Values estimated by a neural network (not first-principles results)

compound & space group & system & functional & remark & result \\
\hline
Zr₄Ag₁₆PRu₃ & No. 156 & V_Zr⁰ center, Zr-rich & ML-DFT-r2SCAN & - & formation energy 2.56 eV \\
AlGaSi₂Tc₂Ge₂ & No. 1 & (011) surface & ML-DFT-r2SCAN & - & IP 4.67 eV \\
Ta₂Fe₂C₃ & No. 12 & (311̄) surface & an ML model of the study of adsorption in HSE06 (starting from r2SCAN's structures) & - & S adsorption energy (HSE06) -1.69 eV \\
β-Al0.75Ga1.25O3/β-Al0.25In0.5Ga1.25O3 on β-Al0.5Ga1.5O3(010) & - & - & an ML model of a dielectric-dependent hybrid + spin-orbit coupling & this method failed a lab check & CBM of β-Al₀.₂₅In₀.₅Ga₁.₂₅O₃ relative to β-Al₀.₇₅Ga₁.₂₅O₃ -1.16 eV \\
amorphous Fe₀.₇₆Co₀.₁₅Si₀.₀₉ & - & - & ML-DFT-r2SCAN & a learned potential made the glass & per-atom formation energy 0.02 eV atom⁻¹ \\
Al₂MgZnO₅ & No. 13 & (101̄) surface & ML-r2SCAN+U & - & IP 6.11 eV \\
cubic CeO₂(111) covered by rhombohedral La₂GeI₂(0001), fit 2 & - & - & ML-r2SCAN+rVV10 with HSE06 band edges & - & VBM of La₂GeI₂ relative to CeO₂ 1.74 eV \\
anti-Ruddlesden–Popper Ca₄Bi₂O(001) covered by tetragonal Cu₂ZnSiTe₄(001) & - & - & ML-r2SCAN+rVV10 with HSE06 band edges & - & VBM of Cu₂ZnSiTe₄ relative to Ca₄Bi₂O -0.67 eV \\
amorphous Y68Si32 oxynitride with 10% N & - & - & an ML model of a learned potential & - & specific mass 4.47 g cm⁻³ \\
Ba₃Al₂F₁₂ & No. 58 & O_F center & ML-r2SCAN with HSE06 band edges & further charges may be stable & transition level ε(1-/0) measured from the VBM 3.46 eV \\
Ca₃Cr₂O₈ & No. 15 & - & ML-DFT-r2SCAN & - & modulus of rigidity 39.3 GPa \\
InSe & No. 194 & Br_Se center & ML-r2SCAN+rVV10 with HSE06 band edges & further charges may be stable & transition level ε(0/1+) measured from the VBM 1.17 eV \\
Mg₃Ga₂P₄ & No. 55 & V_P center & ML-DD-RSH-CAM & further charges may be stable & transition level ε(1-/0) measured from the VBM 1.05 eV \\
BaGe₂O₅ & No. 12 & Ba vacancy diffusion, ion charge: 2, path: the easiest & ML-HSE06 on a learned potential's paths & - & diffusion energy barrier 2.40 eV \\
LaY₇O₁₂ & No. 15 & - & ML-DFT-r2SCAN & - & average linear thermal expansivity at T = 300 K 6.7 ×10⁻⁶ K⁻¹ \\
Rh(Ta) alloy at 400 K & - & - & ML-DFT-r2SCAN & - & grain boundary segregation free energy -0.20 eV \\
(Gd,Ga)Ox-inserted amorphous SiO₂/HfO₂ (inserted cations: 75% Gd, 25% Ga) & - & - & ML-DFT-r2SCAN & a learned potential made the glass; this method failed a lab check; the HfO2 is largely crystalline & gate threshold voltage shift -0.345 V \\
Re(0001) on BaSO4(001) (baryte structure) & - & - & ML-r2SCAN+rVV10 with HSE06 band edges & - & Schottky barrier Φn 3.84 eV \\
KRb3Ba4Sb4S16 & P63/mmc & - & ML-DFT-HSE06 & - & predicted energy gap 2.68 eV \\
MnCdFe₆O₁₁ & No. 19 & - & ML-r2SCAN+U and HSE06 & - & total (electronic + ionic) dielectric constant 16.0 \\
C₁₇H₂₁BrO & No. 4 & - & ML-r2SCAN+rVV10 & - & hole effective mass mh* 10.5 m_0 \\
CaBe3TiB3P3O18 & P-6c2 & - & ML-r2SCAN, quasi-harmonic to first order & - & mean linear thermal expansion coefficient at 300 K from r2SCAN 1.3 ×10⁻⁶ K⁻¹ \\
ZrIr₂ contact to β-Ga₂O₃(100) & - & - & ML-r2SCAN with HSE06 band edges & this method failed a lab check & Schottky barrier Φn 0.28 eV \\
Sr0.5Pb0.5Sn0.75Ti0.25O3/Ba0.5Ca0.5Sn0.75Ti0.25O3 on SrTiO3(001) & - & - & an ML model of a dielectric-dependent hybrid + spin-orbit coupling & this method failed a lab check & CBM of Ba₀.₅Ca₀.₅Sn₀.₇₅Ti₀.₂₅O₃ relative to Sr₀.₅Pb₀.₅Sn₀.₇₅Ti₀.₂₅O₃ 0.08 eV \\
LaOs₂ contact to β-Ga₂O₃(100) & - & - & ML-r2SCAN with HSE06 band edges & this method failed a lab check & Schottky barrier Φn 0.10 eV \\
amorphous Ta₀.₃₈Nb₀.₃₇Co₀.₁₆Si₀.₀₉ & - & - & ML-DFT-r2SCAN & a learned potential made the glass & gravimetric density 11.54 g cm⁻³ \\
Ga₇C & No. 229 & - & ML-DFT-r2SCAN & - & plasma energy ħω_p 6.72 eV \\
amorphous S₀.₅₄Se₀.₃₇K₀.₀₉ & - & - & ML-r2SCAN+rVV10 & a learned potential made the glass & per-atom formation energy -0.03 eV atom⁻¹ \\
RbTcO4 & I41/a & interstitial Rb & ML-DD-RSH-CAM & further charges may be stable & transition level ε(0/1+) measured from the VBM 5.62 eV \\
Mo₃HfC₂N₂ & No. 166 & (011̄8) surface & an ML model of the study of adsorption in HSE06+D4 (starting from r2SCAN's structures) & - & ΔE_O* (HSE06+D4) -1.23 eV \\
HgCd2Se2S & Cmc21 & In on Cd's site & ML-DFT-HSE06 & further charges may be stable & transition level ε(0/1+) measured from the VBM 1.20 eV \\
a-Ti₀.₈P₀.₂O₂.₁/4H-SiC gate stack & - & - & ML-r2SCAN with hybrid band edges & a learned potential made the glass; this method failed a lab check & electron barrier height 0.11 eV \\